Machine-learning estimates, not calculations

We ran ML-HSE06 on the 1NN complex of Se substituting for C with a single Re atom replacing Si in 4H-SiC (space group P63mc) (remark: shallow levels aren't counted) and found that its +3/+2 thermodynamic level (from VBM) is 0.62 eV.

We ran ML-predicted HSE06 on the Fe_Si-N_O complex in alpha-quartz SiO2 (space group P3221) (remark: shallow levels aren't counted) and found that its 0/-1 charge-state transition energy above the VBM is 3.33 eV.